{"compound": "(11-1) InAl2P3 surface", "space_group": "Cc", "method": "ML-r2SCAN+rVV10", "γ_surf [J m⁻²]": 1.07}